- GaAs/In0.375Al0.625As0.5P0.5 on AlP(110): ML-HSE06 with spin–orbit coupling (remark: this method failed a lab check) Ec(second layer) - Ec(first layer) -0.37 eV
- monoclinic GeS8Sb3Y (P21/m): ML-r2SCAN+rVV10 hole effective mass mp* 1.13 m₀
- amorphous Al0.6Si0.31Zr0.09O0.78N0.61: ML-r2SCAN+rVV10 (remark: a learned potential made the glass) gravimetric density 3.31 g/cm³
- tetragonal InLa3Mn9Ti9 (I4/mmm): ML-r²SCAN heat of formation -0.07 eV atom⁻¹
- PtGe contact on ZnO(0001): ML-r²SCAN interfacial energy 1.20 J m⁻²
- PbFCl-type LaSF(001)/tetragonal Ba2ZnN2(001) interface, lattice match 2: ML-r2SCAN+rVV10 with HSE06 band edges Ev(film) - Ev(substrate) -2.31 eV
- ZrMo2 contact on CdSe(000-1): ML-r2SCAN with HSE06 band edges (remark: this method failed a lab check) electron injection barrier 0.09 eV
- cubic Au4Ga2Pd18Sc3Sn6 (Im-3m): ML-r²SCAN K0 146 GPa